# Learned estimates of DFT results

P63/mmc Zr2N2S(0001) on I-42d ZnSnAs2(110)
functional: ML-r²SCAN+rVV10 with HSE06 band edges
Ev(Zr2N2S) - Ev(ZnSnAs2): -0.92 eV

P-3m1 BaMg2As2(0001) on R-3m Bi2GeTe4(0001)
functional: ML-r²SCAN+rVV10 with HSE06 band edges
Ev(BaMg2As2) - Ev(Bi2GeTe4): 0.63 eV

orthorhombic Ba2In2O5(100) deposited on trigonal MgBr2(0001)
functional: ML-r²SCAN+rVV10 with HSE06 band edges
Ev(Ba2In2O5) - Ev(MgBr2): 3.22 eV

P-3m1 Ge2Sb2Te5(0001) on Fddd InOF(111)
functional: ML-r²SCAN+rVV10 with HSE06 band edges
Ev(Ge2Sb2Te5) - Ev(InOF): 2.97 eV

trigonal ZrSe2(0001) deposited on monoclinic HfSe3(001)
functional: ML-r²SCAN+rVV10 with HSE06 band edges
Ev(ZrSe2) - Ev(HfSe3): -0.11 eV

tetragonal CaO2(001) deposited on monoclinic Y2SiO5(20-1)
functional: ML-r²SCAN+rVV10 with HSE06 band edges
Ev(CaO2) - Ev(Y2SiO5): 0.57 eV

B1 LiF(100) deposited on cubic KZnF3(100)
functional: ML-r²SCAN+rVV10 with HSE06 band edges
Ev(LiF) - Ev(KZnF3): -1.36 eV

R-3m CdCN2(01-12) on P2/c GdTaO4(001)
functional: ML-r²SCAN+rVV10 with HSE06 band edges
remark: 4f levels left out
Ev(CdCN2) - Ev(GdTaO4): 2.20 eV